Rough figures, taken from calculations and perturbed at random

Crystal & Space group & System & Functional & Remark & Result \\
\hline
wurtzite GaN & - & 1NN complex of a single Li atom replacing Ga with the B_Ga substitutional defect & approximate HSE06 & - & binding energy (positive if they attract) (between neutral defects) 0.49 eV \\
zinc-blende InP & F-43m & complex of oxygen in place of one phosphorus atom and a missing phosphorus atom & approximate HSE06 & the host may rearrange around O_P–v_P(0) & binding energy of the 0 complex 1.03 eV \\